ML-r2SCAN+rVV10 gives Dy2Pt3I8Cl4 (C2/m) a mean electron effective mass of 0.81 m_e.
ML-r²SCAN gives TlMg(CO2)3 (R3) a mean electron effective mass of 4.7 m_e.
ML-r2SCAN+rVV10 predicts that Tl3S2 (Pm) has a mean electron effective mass of 0.45 m_e.
ML-r2SCAN+U predicts that NaZn3(HPO4)2(PO4) (C2/c) has a mean electron effective mass of 0.47 m_e.